Task: estimate the ML-DFT-r2SCAN result for Mn2Sn2PtRh in F-43m, cubic.
Answer: ratio of absorption cross-section to particle volume for a small sphere suspended in water at wavelengths of 400 to 700 nm 18 μm²/μm³

Task: estimate the ML-DFT-r2SCAN result for LaAc2ZrN4 in P2/m, monoclinic.
Answer: ratio of absorption cross-section to particle volume for a small sphere suspended in water at wavelengths of 400 to 700 nm 7.4 μm²/μm³